AuYSe3 in No. 162, T = 300 K; ML-r2SCAN+rVV10; lattice thermal diffusivity: 1.20 mm²/s
Ba7Li2Mn8Zn7F46 in No. 2, T = 300 K; ML-r2SCAN+U; lattice thermal diffusivity: 0.46 mm²/s
La2Mg12O15 in No. 115, T = 300 K; ML-r2SCAN+U; lattice thermal diffusivity: 1.37 mm²/s
CuTa2O6 in No. 2, T = 300 K; ML-r2SCAN; lattice thermal diffusivity: 3.79 mm²/s